Q: What does ML-DFT (r2SCAN) give for the Ca-Ag compound Ca4Ag3 (space group R-3)?
A: The solar absorptance αs (opaque) is 25.9 %.

Q: What does ML-DFT (r2SCAN) give for La9YMg13Sc5Cu4 (space group P2_1)?
A: The solar absorptance αs (opaque) is 35.4 %.

Task: estimate the ML-DFT (r2SCAN) result for the La-Pt-Sn compound La4PtSn3 (space group P4/mmm).
Answer: solar absorptance αs (opaque) 44.7 %

Q: What does ML-r2SCAN+rVV10 give for SrLa6Te8 (strontium lanthanum telluride) (space group Fm-3m)?
A: The solar absorptance αs (opaque) is 67.6 %.

Task: estimate the ML-DFT (r2SCAN) result for InRuZn (space group Pnma).
Answer: solar absorptance αs (opaque) 48.2 %

Q: What does ML-DFT (r2SCAN) give for Ti28Tl7Zn3Sn7P14N2 (space group P-6m2)?
A: The solar absorptance αs (opaque) is 45.2 %.

Q: What does ML-DFT (r2SCAN) give for La2MgZn4Ge3 (lanthanum magnesium zinc germanide) (space group P-4m2)?
A: The solar absorptance αs (opaque) is 43.1 %.

Q: What does ML-DFT (r2SCAN) give for YbGe (ytterbium germanide) (space group Cmcm)?
A: The solar absorptance αs (opaque) is 55.4 %.

Q: What does ML-DFT (r2SCAN) give for the Ca-Y-Au compound Ca2YAu3 (space group Cmmm)?
A: The solar absorptance αs (opaque) is 32.1 %.

Q: What does ML-DFT (r2SCAN) give for the Sc-Ni-Pd compound Sc3NiPd2 (space group P-3m1)?
A: The solar absorptance αs (opaque) is 38.7 %.

Q: What does ML-DFT (r2SCAN) give for the Pd-Ga-Al compound PdGa4Al (space group I4/mcm)?
A: The solar absorptance αs (opaque) is 30.5 %.

Task: estimate the ML-DFT (r2SCAN) result for the Zr-Nb-Ta compound ZrNb2Ta2 (space group Cmcm).
Answer: solar absorptance αs (opaque) 31.0 %